Approximate values from a learned model for real and hypothetical materials (not calculations)

the AlP–In0.625Al0.0625Ga0.3125As heterointerface on a (001) InP substrate was studied in ML-HSE06 with spin–orbit coupling (remark: this method failed a lab check), where its electron barrier from the first layer into the second equals -0.26 eV.
amorphous Ag4Se90Ba6 was studied in ML-r²SCAN with HSE06's shift (remark: a learned potential made the glass; this method failed a lab check), where its estimated Tauc gap equals 1.19 eV.
MgBe3Te4 (space group P-43m) was studied in ML-r²SCAN, where its shear modulus equals 29.7 GPa.
the Al3Sc(111)/BeO(11−20) interface was studied in ML-r²SCAN+rVV10 (remark: this method failed a lab check), where its work of separation equals 0.53 J/m².
Within ML-r²SCAN, BeFe2Co2SiRh2 (space group Pmm2) is found to have an estimated band gap of 0.00 eV.
Within ML-r²SCAN+D3, amorphous Sb28Se72 (remark: a learned potential made the glass) is found to have an estimated gap without tail states of 0.98 eV.
Pm-3m RuAl(110) on Pnna GeAsSe(001) was studied in ML-r²SCAN+rVV10 with HSE06 band edges (remark: this method failed a lab check), where its electron barrier equals 1.14 eV.
Within ML-HSE06 with spin–orbit coupling, the Si1−xGex (x = 0.375)–Si1−xSnx (x = 0.0625) heterointerface on a (001) Si0.375Ge0.625 substrate (remark: this method failed a lab check) is found to have a hole barrier from the first layer into the second of 0.11 eV.
PdSi deposited on α-Ga2O3(0001) was studied in ML-r²SCAN, where its interface energy equals -0.43 J/m².
Within ML-r²SCAN, amorphous C40B26N29Si5 (ρ = 2.987 g/cm³) (remark: a learned potential made the glass) is found to have a static dielectric constant of 10.0.
Within ML-r²SCAN, a neutral vacant aluminum site in CeAlSi2 (space group Cmcm) (Al-rich limit) is found to have a formation energy of 0.97 eV.
Within ML-r²SCAN, a neutral vacant oxygen site in Li2SrNb2O7 (space group P1) (O-rich limit) is found to have a formation energy of 5.50 eV.
Within ML-r²SCAN+rVV10, tetragonal ZrH2(112) on cubic Pt(100) (remark: this method failed a lab check) is found to have a work of separation of 4.22 J/m².
Within ML-r²SCAN, MoNi3 on CdS(10-10) is found to have an interface energy of 1.07 J/m².
Within ML-r²SCAN, a crystalline Ta3Al gate electrode on a-HfSiO4, with 4.5 O/nm² at the interface (remark: a learned potential made the glass; this method failed a lab check) is found to have an effective work function of 4.19 eV.
Sr2MgS3 (space group P-1) (absolute temperature 300 K) was studied in ML-r²SCAN, where its isotopically pure lattice thermal conductivity equals 2.07 W/(m K).
Within ML-r²SCAN, Mg3Ni (space group P4/mmm) is found to have a bulk modulus of 54 GPa.
Within ML-r²SCAN, Fe2Pt (space group I-42d) is found to have a plasma frequency of 5.22 eV.
V2As2O7 (space group I41md) was studied in ML-r²SCAN+U, where its mean electron effective mass equals 5.7 m_e.
bilayer SiNCl was studied in ML-r²SCAN+rVV10 (remark: this method failed a lab check), where its work of separation equals 0.191 J/m².
In0.8125Al0.1875P/AlAs0.5625Sb0.4375 on In0.375Ga0.625As(001) was studied in ML-HSE06 with spin–orbit coupling (remark: this method failed a lab check), where its electron barrier from the first layer into the second equals 0.27 eV.
amorphous Si0.82Y0.18O0.995N0.61 was studied in an ML model of a learned potential, where its density equals 3.15 g/cm³.
Within ML-r²SCAN+rVV10, Mg3SnTe4 (space group I-42m) is found to have a formation energy of -0.73 eV/atom.
amorphous As25Se46Te29 was studied in ML-r²SCAN (remark: a learned potential made the glass), where its static dielectric constant equals 17.6.